Predictions of a model fitted to DFT for known or invented materials:

Compound, Space group, Functional, Predicted band gap in the presence of spin-orbit coupling [eV]
CsAg2GaF6, R-3, ML-HSE06, 4.36
Ti2Pt3, R-3m, ML-r2SCAN, 0.00